Surrogate-model predictions

According to ML-predicted r2SCAN+rVV10, the hexagonal Re (0001)/rhombohedral Sb (0001) interface has a work of separation W<sub>sep</sub> of 1.87 J/m^2.